These calculated values have been blurred a little, so none is exact.

For reference, the approximate HSE06+SOC electron Schottky barrier shift ΔφBn for substitutional C at the Ge site with 6 Ti and 2 Si neighbours (site 11) in the amorphous layer of the a-Ti0.50(Si,Ge)0.50/Si0.5Ge0.5 contact (sample 10) is about 0.00 eV.
Method: approximate r2SCAN meta-GGA; property: diffusional activation energy; structure: silver-vacancy-assisted migration of silver-site molybdenum in fcc Ag; value: 1.54 eV.
According to approximate HSE06 hybrid DFT, the binding energy Eb (neutral pair from neutral constituents, positive = bound) for Li on Al's site next to Li on Al's site in wurtzite AlN (P63mc) (remark: the host may rearrange around Li_Al–Li_Al(0); Li_Al–Li_Al can rearrange into a lower defect) equals 0.8 eV.
In the case of Fe3Cu on amorphous SiO2 (remark: a learned potential made the glass), the W_sep (unrelaxed) from approximate r2SCAN meta-GGA is about 0.72 J m⁻².
Within approximate r²SCAN+rVV10 with HSE06 band edges, the VBM of WS2 relative to MoS2 for a vertical MoS2/WS2 heterostructure of monolayers (remark: this method failed a lab check: barrier for holes) comes to 0.14 eV.
For the binding energy Eb (neutral pair from neutral constituents, positive = bound) for P on Ge's site next to P on Ge's site in α-quartz GeO2 (P3121) (remark: the host may rearrange around P_Ge–P_Ge(0)), the approximate HSE06 hybrid DFT value is 1.12 eV.
If you need the lowest energy found at a separation of 4.33 Å relative to the nearest-neighbor pair (charge state 0) for the F_{O}-Al_{Ge} associate in tetragonal GeO2, approximate r2SCAN meta-GGA gives 0.43 eV.
Approximate r2SCAN meta-GGA puts the vacancy formation energy for Ag migration by the vacancy mechanism in Ru (P63/mmc, hcp, on Ru's site, paired with a vacancy of Ru) at about 2.8 eV.
The approximate r2SCAN meta-GGA number for the strongest segregation energy of nitrogen in molybdenum at 750 K is about -2.54 eV.
In the approximate HSE06 hybrid DFT description of interstitial H at the AlN/GaN(0001) interface (2.85×10¹⁴ atoms/cm²), the energy of segregation to the interface from within GaN is -0.09 eV.
The VBM of Mo0.25W0.75Se2 relative to WSe2 obtained with approximate r²SCAN+rVV10 with HSE06 band edges for WSe2 on Mo0.25W0.75Se2 (remark: this method failed a lab check: barrier for holes) is about -0.24 eV.
In this work, the CBM of Sr0.5Pb0.5ZrO3 relative to LaScO3 for LaScO3/SrxPb1−xZrO3 (x = 0.5) grown on LaScO3(001) (remark: this method failed a lab check: barrier for electrons) at the approximate dielectric-dependent hybrid+SOC level is -1.2 eV.
The approximate HSE06+SOC prediction for the CBM of Zn0.8125Mg0.1875Se relative to In0.25Ga0.75P of InxGa1−xP (x = 0.25)/ZnxMg1−xSe (x = 0.8125) grown on Ge(110) (remark: this method failed a lab check: barrier for electrons) is -0.3 eV.
Note on Zn_Ge or Zn_Si at the Si0.5Ge0.5/Si(110) interface (0.6×10¹⁴ atoms/cm²) (remark: the alloy is an ordered stand-in): E_seg (from bulk Si) with approximate r2SCAN meta-GGA is about -0.5 eV.
If approximate r2SCAN meta-GGA is used for Cd-doped hcp-Co at 400 K, the resulting strongest segregation energy is -0.6 eV.
